We used a machine-learned model to estimate what the named method would give for every value below; these are not calculations or measurements. Some random noise has been added.

The surrogate HSE06 result for the pair dissociation energy (energy needed to split the neutral pair into isolated neutral defects) of a complex of Hf occupying one Si site and substitutional S on the Ge site at nearest-neighbour separation in SiGe is about 1.93 eV.
Based on surrogate HSE06, the neutral-state binding energy for the F-on-Ge substitution as a nearest neighbour of substitutional Si on the Ge site in germanium is estimated at 0.95 eV.
The predicted association energy (energy released on pairing, with all species neutral) for SiGe (F-43m) containing Sc at an interstitial site and the Ni-on-Ge substitution as nearest neighbours, using surrogate HSE06, is 2.22 eV.
Going by surrogate HSE06, the pair binding energy for the 1NN complex of one Sb atom in place of a host Ge atom with S on the Si sublattice in SiGe, ordered as zinc blende (the real alloy is random) (remark: all defects neutral) should be 1.3 eV.
Result for Au at a site normally held by Ge and a single Nb atom replacing Si on neighbouring sites in SiGe, ordered as zinc blende (the real alloy is random) (remark: all defects neutral), surrogate HSE06 level, defect-pair binding energy: 1.2 eV.
For the Ga2N2V complex in Si (Fd-3m), the total binding energy (neutral cluster relative to all its separate neutral parts, positive if bound) expected from surrogate HSE06 is about 7.4 eV.
The short answer is that the surrogate HSE06 binding energy (neutral pair relative to its separate neutral parts, positive if bound) for the nearest-neighbour pair of Ag substituting for Ge and Sn substituting for Ge in SiGe, ordered as zinc blende (the real alloy is random) is about -0.2 eV.
For one vanadium atom in an interstitial position trapped by a vacancy decorated with four Sb on adjacent substitutional sites in germanium (remark: all defects neutral), we find the surrogate HSE06 interstitial-to-cluster binding energy to be 1.2 eV.
The surrogate HSE06 result for the trapping energy (energy released when the neutral cluster binds one more neutral interstitial) of the defect in Si made by adding interstitial O to a single InV defect is 2.2 eV.
As for the defect in germanium made by adding the Li_i defect to a monovacancy with three Be substituted in its first shell, the interstitial trapping energy (energy before capture minus energy after, neutral charge states throughout) with surrogate HSE06 comes out at 1.4 eV.
